Values estimated by a neural network for materials that may not exist

[ML-r²SCAN and HSE06] InAgF6 (P-1): ε0 − ε∞ = 3.20